Estimates from a network trained on simulations.

Calculations on CuAl(001) (C2/m) on Ba3SnO(100) (Pm-3m) with ML-r2SCAN+rVV10 (remark: this method failed a lab check) yield a work of separation of 1.86 J/m².

Calculations on ZnS(10-10) (P6_3mc) [4H polytype] on Sr4As2O(001) (I4/mmm) with ML-r2SCAN+rVV10 (remark: this method failed a lab check) yield a work of separation of 0.92 J/m².

Calculations on ZrTe(10-10) (P-6m2) on LaScO3(001) (Pnma) with ML-r2SCAN+rVV10 (remark: this method failed a lab check) yield a work of separation of 0.54 J/m².

With ML-r2SCAN+rVV10, we obtain for SmRh(110) (Pm-3m) on Ca3BiN(110) (Pm-3m) (remark: this method failed a lab check) a work of separation of 1.19 J/m².